Surrogate-model predictions

{"formula": "Si", "case": "V_Si-mediated Bi_Si diffusion, q=0", "xc": "ML-r²SCAN", "migration barrier [eV]": 1.99}
{"formula": "AlN", "sg": "P63mc", "case": "Cl migration by the vacancy mechanism, wurtzite, on N's site, paired with a vacancy of N, charge +3", "xc": "ML-estimated HSE06", "migration barrier [eV]": 4.51}
{"formula": "ZnS", "sg": "F-43m", "case": "W migration by the interstitial mechanism, zinc-blende, charge 0", "xc": "estimated r²SCAN", "migration barrier [eV]": 1.14}
{"formula": "LiTaO3", "sg": "R3c, #161", "case": "diffusion of interstitial bromine, rhombohedral, q=+1", "xc": "ML-estimated r²SCAN", "migration barrier [eV]": 1}
{"formula": "Al2O3", "sg": "R-3c", "case": "Ta migration by the vacancy mechanism, corundum, on Al's site, paired with a vacancy of Al, charge -1", "xc": "ML-estimated r²SCAN", "migration barrier [eV]": 2.8}
{"formula": "BeO", "sg": "P63mc, #186", "case": "diffusion of interstitial boron, wurtzite, q=+1", "xc": "ML-estimated r²SCAN", "migration barrier [eV]": 1.17}
{"formula": "SnO2", "sg": "P42/mnm", "case": "In migration by the interstitial mechanism, rutile, charge +1", "xc": "estimated r²SCAN", "migration barrier [eV]": 0.64}
{"formula": "BAs", "sg": "F-43m, #216", "case": "diffusion of interstitial platinum, zinc-blende, q=0", "xc": "estimated HSE06", "migration barrier [eV]": 1.18}
{"formula": "ZnTe", "case": "diffusion of interstitial sulfur, q=0", "xc": "ML-r²SCAN", "migration barrier [eV]": 0.63}
{"formula": "Au", "case": "V_Au-mediated Ta_Au diffusion", "xc": "ML-r²SCAN", "migration barrier [eV]": 0.59}
{"formula": "HfO2", "sg": "P21/c, #14", "case": "diffusion of interstitial ruthenium, monoclinic, q=0", "xc": "surrogate r²SCAN", "migration barrier [eV]": 2.62}
{"formula": "Si2N2O", "sg": "Cmc21, #36", "case": "diffusion of interstitial ruthenium, orthorhombic, q=+2", "xc": "estimated r²SCAN", "migration barrier [eV]": 0.92}
{"formula": "SnO", "sg": "P4/nmm, #129", "case": "diffusion of interstitial nitrogen, tetragonal, q=+1", "xc": "surrogate HSE06", "migration barrier [eV]": 1.43}
{"formula": "Cu2O", "sg": "Pn-3m, #224", "case": "diffusion of interstitial manganese, cuprite, q=+2", "xc": "ML-estimated r²SCAN", "migration barrier [eV]": 0.41}
{"formula": "C", "sg": "Fd-3m", "case": "W migration by the interstitial mechanism, diamond-cubic, charge +1", "xc": "ML-r²SCAN", "migration barrier [eV]": 2.94}
{"formula": "GaN", "case": "diffusion of interstitial rhenium, q=+2", "xc": "surrogate HSE06", "migration barrier [eV]": 1.51}
{"formula": "CaF2", "sg": "Fm-3m, #225", "case": "diffusion of interstitial selenium, fluorite-type, q=0", "xc": "estimated HSE06", "migration barrier [eV]": 0.7}
{"formula": "GeO2", "sg": "P3121, #152", "case": "diffusion of interstitial cobalt, α-quartz, q=+1", "xc": "ML-r²SCAN", "migration barrier [eV]": 0.3}
{"formula": "CdTe", "case": "diffusion of interstitial manganese, q=0", "xc": "ML-estimated HSE06", "migration barrier [eV]": 0.46}
{"formula": "ZnO", "case": "V_Zn-mediated Sr_Zn diffusion, q=-2", "xc": "surrogate r²SCAN", "migration barrier [eV]": 1.47}
{"formula": "ZrO2", "sg": "P42/nmc, #137", "case": "V_Zr-mediated Ge_Zr diffusion, tetragonal, q=-4", "xc": "ML-estimated r²SCAN", "migration barrier [eV]": 2.96}
{"formula": "La2O3", "sg": "P-3m1, #164", "case": "diffusion of interstitial gallium, hexagonal, q=-1", "xc": "estimated r²SCAN", "migration barrier [eV]": 1.07}
{"formula": "ZrSiO4", "sg": "I41/amd, #141", "case": "diffusion of interstitial carbon, zircon-type, q=+4", "xc": "surrogate r²SCAN", "migration barrier [eV]": 1.78}
{"formula": "SiC", "sg": "F-43m, #216", "case": "V_C-mediated Zr_C diffusion, 3C, q=+4", "xc": "ML-HSE06", "migration barrier [eV]": 5.9}
{"formula": "TiSi2", "sg": "Fddd, #70", "case": "V_Si-mediated Y_Si diffusion, C54", "xc": "surrogate r²SCAN", "migration barrier [eV]": 1.82}
{"formula": "WSe2", "sg": "P63/mmc, #194", "case": "diffusion of interstitial tin, bulk 2H, q=0", "xc": "ML-predicted HSE06", "migration barrier [eV]": 1.18}
{"formula": "Y3Al5O12", "sg": "Ia-3d, #230", "case": "diffusion of interstitial hafnium, garnet, q=+4", "xc": "ML-estimated HSE06", "migration barrier [eV]": 1.52}
{"formula": "AlAs", "case": "diffusion of interstitial iodine, q=-1", "xc": "ML-predicted r²SCAN", "migration barrier [eV]": 1.19}
{"formula": "Ge", "case": "V_Ge-mediated Na_Ge diffusion, q=-2", "xc": "ML-estimated HSE06", "migration barrier [eV]": 1.9}
{"formula": "YF3", "sg": "Pnma", "case": "Au migration by the interstitial mechanism, orthorhombic, charge +3", "xc": "ML-predicted HSE06", "migration barrier [eV]": 2.13}
{"formula": "NiSi2", "sg": "Fm-3m, #225", "case": "diffusion of interstitial hydrogen, fluorite-type", "xc": "estimated r²SCAN", "migration barrier [eV]": 0.51}
{"formula": "In2O3", "sg": "Ia-3", "case": "Br migration by the vacancy mechanism, bixbyite, on O's site, paired with a vacancy of O, charge +1", "xc": "ML-predicted HSE06", "migration barrier [eV]": 2.92}